compound; symmetry; theory; result
Y2Ir3PtSi4; P-4m2; ML-DFT (r2SCAN); single-crystal elastic constant C44 83.4 GPa
NH₄Zn(NH₃)PO₄; P2₁/c; ML-r2SCAN+rVV10; mdh* 10.3 m_0